## orthorhombic Sc₈Si₂Ge in No. 71
ML-r²SCAN results
E_form: -0.50 eV per atom

## OSc5P6 in C2/m, (110) surface
ML-r²SCAN results
surface energy per unit area: 0.84 J/m2

## amorphous SiO₂/HfO₂ stack with an oxide layer whose cations are 75% samarium and 25% lutetium
ML-r²SCAN results
remark: a learned potential made the glass; this method failed a lab check; the HfO2 is largely crystalline
threshold voltage shift: -0.431 V

## amorphous La₀.₈₆Ge₀.₁₄
ML-r²SCAN+rVV10 results
remark: a learned potential made the glass
ΔE_form: -0.21 eV per atom

## cubic lead scandium selenide (PbSc₃Se₄) in No. 221
ML-r²SCAN results
bulk modulus K: 74 GPa

## junction between InGaAs (62.5% In) and In₀.₈₁₂₅Ga₀.₁₈₇₅As₀.₆₈₇₅P₀.₃₁₂₅, (001) orientation, at the in-plane lattice constant of InP
ML-HSE06 + spin-orbit coupling results
remark: this method failed a lab check
band offset VBM(In₀.₆₂₅Ga₀.₃₇₅As) − VBM(In₀.₈₁₂₅Ga₀.₁₈₇₅As₀.₆₈₇₅P₀.₃₁₂₅): 0.11 eV

## monoclinic RaLi₅AlCdP₄ in No. 4, at 300 K
ML-r²SCAN+rVV10 results
k_L (no isotope scattering): 2.13 W/m·K

## junction between InAsSb (6.25% Sb) and In₀.₀₆₂₅Al₀.₉₃₇₅As₀.₀₆₂₅Sb₀.₉₃₇₅, (001) orientation, at the in-plane lattice constant of In₀.₂₅Ga₀.₇₅As
ML-HSE06 + spin-orbit coupling results
remark: this method failed a lab check
band offset VBM(InAs₀.₉₃₇₅Sb₀.₀₆₂₅) − VBM(In₀.₀₆₂₅Al₀.₉₃₇₅As₀.₀₆₂₅Sb₀.₉₃₇₅): -0.26 eV

## monoclinic barium rhodium oxide (BaRh₄O₇) in No. 13, (001) facet, from the bulk band edges
ML-HSE results
ionisation energy: 4.64 eV

## junction between Ge and In₀.₂₅Al₀.₇₅As₀.₅P₀.₅, (001) orientation, at the in-plane lattice constant of Ge
ML-HSE06 + spin-orbit coupling results
remark: this method failed a lab check
band offset CBM(In₀.₂₅Al₀.₇₅As₀.₅P₀.₅) − CBM(Ge): 0.01 eV

## In0.75Ga0.25As/In0.3125Al0.6875P on InP(001)
ML-HSE06 + spin-orbit coupling results
remark: this method failed a lab check
band offset VBM(In₀.₇₅Ga₀.₂₅As) − VBM(In₀.₃₁₂₅Al₀.₆₈₇₅P): 0.60 eV

## hexagonal bismuth niobate (BiNbO₄) in No. 173
ML-r²SCAN results
isotope-pure κ_ph at T = 300 K, averaged over directions (BTE, r2SCAN): 1.55 W/m·K